1. ZnGaAlTeSe3 (P1, #1): ML-r2SCAN+rVV10 and r2SCAN largest longitudinal d 1.7 pC/N
2. ZnCdS2 (P3m1): ML-r2SCAN+rVV10 and r2SCAN largest longitudinal d 6.5 pC/N
3. KCaAlP2Se7 (C2, #5): ML-r2SCAN+rVV10 and r2SCAN largest longitudinal d 7.4 pC/N
4. Ti7Co3GeO18 (I4mm, #107): ML-r2SCAN+U and HSE06 largest longitudinal d 2.0 pC/N
5. ordered MgSe0.75S0.25 (R3m, #160): ML-r2SCAN largest longitudinal d 6.1 pC/N
6. MgHfSiO5 (Cc, #9): ML-r2SCAN largest longitudinal d 7.9 pC/N
7. NaInMgWO6 (P21, #4): ML-r2SCAN+U and HSE06 largest longitudinal d 4.5 pC/N
8. Sr2Ca2SbAsO (I4mm, #107): ML-r2SCAN+rVV10 and r2SCAN largest longitudinal d 6.3 pC/N
9. BiFe3(BO3)4 (R32, #155): ML-r2SCAN+U and HSE06 largest longitudinal d 4.1 pC/N
10. AgSbTa2O6(O2) (P1, #1): ML-PBEsol+U largest longitudinal d 8.8 pC/N
11. Ca3P4 (Fdd2, #43): ML-r2SCAN largest longitudinal d 2.3 pC/N
12. ordered SbMo0.6W0.4O4 (Pc, #7): ML-r2SCAN+U and HSE06 largest longitudinal d 11.0 pC/N